Rough figures, taken from calculations and perturbed at random

Task: estimate the approximate HSE06 result for Cl migration by the vacancy mechanism in Y2O3 [Ia-3] (bixbyite, on O's site, paired with a vacancy of O, charge +3).
Answer: 3D migration energy barrier Em 1.43 eV

Task: estimate the approximate r2SCAN result for diffusion of nitrogen-site phosphorus via nitrogen vacancies in β-silicon nitride [#176] (q=+1) (remark: At the highest saddle the closed shell isn't the lowest electronic state).
Answer: migration energy along [0 0 1] 4.88 eV